Surrogate-model predictions

surrogate r2SCAN+rVV10 run on tetragonal tin(110)/cubic barium fluoride (110) interface (remark: this method failed a lab check: work of separation) finished: work of separation = 0.29 J m⁻²
surrogate r2SCAN+rVV10 run on L12 trinickel silicide (110)/orthorhombic Zr2Se(110) interface finished: work of separation = 4.14 J m⁻²
surrogate r2SCAN+rVV10 run on monoclinic hafnium tritelluride (001)/cubic BaMoO3(110) interface finished: work of separation = 0.68 J m⁻²
surrogate r2SCAN+rVV10 run on cubic ruthenium monosilicide (110)/rhombohedral NaScO2(10-14) interface finished: work of separation = 1.2 J m⁻²